Compound & Space group & Functional & Predicted E_gap [eV] \\
\hline
orthorhombic TaInCa₄O₈ & No. 65 & ML-HSE06 & 5.06 \\
triclinic C₁₂H₈ClNO₂S₂ & No. 2 & ML-HSE06 & 2.94 \\
triclinic C₉H₁₀N₄O & No. 2 & ML-HSE06 & 3.88 \\
Ti3WSi4As4 & P4mm & ML-HSE06 & 0.00 \\
triclinic HfAl₄Sr₂SiN₈ & No. 1 & ML-HSE06 & 4.23 \\
monoclinic C₂₃H₁₂OS₂ & No. 5 & ML-DD-RSH-CAM with spin-orbit coupling & 3.24 \\
trigonal Zn₁₅Te₁₂SeS₂ & No. 164 & ML-HSE06 & 1.28 \\
monoclinic C₉H₁₅NO₃ & No. 4 & ML-HSE06 & 5.91 \\
rhombohedral InGe₃Te₄ & No. 166 & ML-HSE06+D3 & 0.00 \\
orthorhombic Ge₃SbO₈ & No. 71 & ML-HSE06 & 0.00 \\
orthorhombic PaSr₃LiN₄ & No. 52 & ML-DD-r2SCANH & 2.60 \\
rhombohedral TiY₃Li₃Se₈ & No. 166 & ML-HSE06 & 1.60 \\
tetragonal Pt₂Ni₉As & No. 123 & ML-HSE06 & 0.00 \\
orthorhombic NiTaK₂S₄ & No. 70 & ML-HSE06 & 2.38 \\
cubic ScOH & No. 216 & ML-evGW0 & 5.37 \\
orthorhombic AlBaGe₄O₃N₅ & No. 36 & ML-HSE06 & 4.36 \\